Machine-learning estimates, not calculations

Q: What does ML-estimated HSE06 give for a complex of substitutional Sc on the Ti sublattice and a H atom at an interstitial site in anatase TiO2 (remark: shallow levels aren't counted)?
A: The transition level above valence band (+1/0) is 0.75 eV.

Task: estimate the surrogate HSE06 result for In replacing a Zr atom paired with Ta at a Zr site in monoclinic ZrO2.
Answer: binding energy (positive if they attract) (Fermi level at the host's own trapped hole's level) -0.05 eV

Task: estimate the estimated r2SCAN result for interstitial Co atoms in the +2 charge state in 4H-SiC.
Answer: energy barrier for diffusion (excluding formation) 2.32 eV

Task: estimate the ML-HSE06 result for a nearest-neighbor pair of a Se atom occupying a S site and Ni on the Mo site in molybdenite (MoS2) (P63/mmc) (remark: shallow levels aren't counted).
Answer: transition level above valence band (-2/-3) 1.41 eV

Task: estimate the estimated HSE06 result for interstitial beryllium beside silicon on the gallium site in wurtzite GaN.
Answer: pair binding energy for a Fermi level at the valence band's top -0.97 eV

Q: What does ML-HSE06 give for the Ge_Al-Ni_i pair in alpha-Al2O3 (R-3c)?
A: The energy gain upon Ge_Al(+1) + Ni_i(0) → Ge_Al–Ni_i(+1) is 0.57 eV.

Task: estimate the ML-estimated HSE06 result for Y on Si's site next to interstitial O in β-Si3N4 (remark: shallow levels aren't counted).
Answer: -1/-2 level relative to the VBM 3.33 eV

Q: What does ML-predicted HSE06 give for the Lu_Hf substitutional defect immediately neighbouring Fe at an interstitial site in monoclinic HfO2 (remark: shallow levels aren't counted)?
A: The ε(+1/0) referenced to the valence band edge is 2.6 eV.

Task: estimate the ML-HSE06 result for an I_O substitution next to Sc in place of one Hf atom in HfZrO4 (Pc) (an ordered alloy) (remark: shallow levels aren't counted).
Answer: transition level below conduction band (+2/0) 4.21 eV

Task: estimate the estimated HSE06 result for S on the O site paired with a V_In vacancy in bixbyite In2O3.
Answer: binding energy (positive if they attract) (S_O(+2) + v_In(0) → S_O–v_In(+2)) 4.68 eV

Task: estimate the estimated HSE06 result for a nearest-neighbor pair of a potassium interstitial and interstitial beryllium in α-SnO (remark: shallow levels aren't counted).
Answer: transition level above valence band (+3/+1) 0.57 eV

Task: estimate the ML-estimated HSE06 result for the interstitial Ba atom with charge +2 in InP (F-43m) (zinc-blende).
Answer: rate-limiting migration barrier 1.34 eV